# Estimates from a network trained on simulations (not first-principles results)

compound & space group & system & method & remark & result \\
\hline
amorphous Si67B24Li9 oxide & - & - & ML-r²SCAN+rVV10 & a learned potential made the glass & E 54 GPa \\
crystalline HfCoN₂ deposited on ZrO₂ & - & - & ML-r²SCAN & a learned potential made the glass & ideal work of separation with unrelaxed surfaces 2.58 J/m^2 \\
MoP (10-10)/La₂O₂Te (102) interface & - & - & ML-r²SCAN+rVV10 & this method failed a lab check & interface separation energy 0.77 J/m^2 \\
Ag₄Ca₂La & P-3m1 & - & ML-PBEsol & - & bulk elastic modulus 46.7 GPa \\
C₂Ta₂W & Pnma & V_W×, at the W-rich extreme & ML-r²SCAN & - & formation energy 2.08 eV \\
Al₂Ba₄LaSe₁₃Te₂ & Cmmm & - & ML-r²SCAN+rVV10 & - & plasma frequency ω_p 1.97 eV \\
Zr₅Al₃C (10-10)/SrCO₃ (001) interface & - & - & ML-r²SCAN+rVV10 & this method failed a lab check & interface separation energy 0.72 J/m^2 \\
amorphous MgAlSiOx (Mg:Al:Si = 66:25:9) & - & - & an ML model of a learned potential & - & density 2.88 g/cm³ \\
BaSnO3/LaScO3 on SrTiO3(001) & - & - & an ML model of a dielectric-dependent hybrid + SOC & this method failed a lab check & valence band offset (BaSnO₃ relative to LaScO₃) -0.78 eV \\
AgGaS₅Zn₃ & P1 & Al_Zn & ML-DD-RSH-CAM & further charges may be stable & (0/+) defect level above the top of the valence band 3.50 eV \\
amorphous SiTiGeYOx (Si:Ti:Ge:Y = 43:38:10:9) & - & - & ML-r²SCAN+rVV10 & a learned potential made the glass & ΔE_form -3.03 eV per atom \\
AgRh₃Sr₆Zn₁₈ & Immm & - & ML-PBEsol + SOC & - & bulk resistivity at room temperature 55 μΩ-cm \\
Al₂La₂Mo & P-3m1 & (01-11) surface plane & ML-r²SCAN & - & E_surf 0.88 J/m^2 \\
As₂CaRh₄ & P4₂/mnm & (310) surface plane & ML-r²SCAN & - & workfunction 4.14 eV \\
Ag₂Au₂Mn₃ & C2/m & - & ML-r²SCAN & - & bulk elastic modulus 108 GPa \\
C₁₄H₁₇BrN₂ & P2₁ & - & ML-r²SCAN+rVV10 & - & bulk elastic modulus 11.1 GPa \\
AsHfRbS & R3m & V_S, in the growth environment that most promotes this defect & ML-r²SCAN with HSE06 band edges & further charges may be stable & formation energy with the Fermi level at midgap 0.69 eV \\
InMnOSi & P4/nmm & - & ML-r²SCAN+rVV10 & - & plasma frequency ω_p 3.77 eV \\
Ba₃CaIrO₆ & C2/m & - & ML-HSE06 & - & estimated band gap E_g 1.36 eV \\
CuRb₂Te₄V & Fddd & (001) surface plane & ML-r²SCAN+rVV10 & - & ionization potential 4.09 eV \\
Ge₃Sr₂Zn & P6₃/mmc & - & ML-r²SCAN & - & direction-averaged coefficient of linear thermal expansion (CLTE) at room temperature 14.4 ppm/°C \\
Ag₂Ba₅ORh & Cmc2₁ & - & ML-r²SCAN & - & bulk elastic modulus 22.5 GPa \\
Al₆Cd₄O₁₃ & Iba2 & Al_Cd & ML-r²SCAN with HSE06 band edges & further charges may be stable & (0/+) defect level above the top of the valence band 3.41 eV \\
AgPPd₅ & P4/mmm & (100) surface plane & ML-r²SCAN & - & E_surf 1.47 J/m^2 \\
CrMn₂Pd₉ & P4/mmm & - & ML-r²SCAN & - & shear elastic modulus 58 GPa \\
AuSiS & Pbca & - & ML-r²SCAN+rVV10 & - & isotropic average of the lattice thermal conductivity tensor at room temperature without isotopic disorder (phonon Boltzmann equation, r2SCAN meta-GGA) 5.0 W m⁻¹ K⁻¹ \\
LiF (100) deposited on IrF₃ (0001) & - & - & ML-r²SCAN+rVV10 with HSE06 band edges & - & valence band offset (LiF relative to IrF₃) -3.44 eV \\
amorphous Si-Ta-Al-B-O-N (cation ratio Si:Ta:Al:B = 66:12:12:10, N/(N+O) = 0.2) & - & - & ML-r²SCAN with HSE06's shift & a learned potential made the glass; this method failed a lab check & estimated Tauc gap energy E_T 4.48 eV \\
Cl₃HgK & P6₃cm & - & ML-r²SCAN+U and HSE06 & - & high-frequency relative permittivity 2.98 \\
N₅Nb₃Ti₆ & P-31m & - & ML-r²SCAN & - & bulk resistivity at room temperature 40.3 μΩ-cm \\
Hf2Ga on InGaAs2(110) & - & - & ML-r²SCAN & - & interface energy 0.23 J/m^2 \\
Tl on GaN(000-1) & - & - & ML-r²SCAN with HSE06 band edges & this method failed a lab check & E_c − E_F at the interface 2.28 eV \\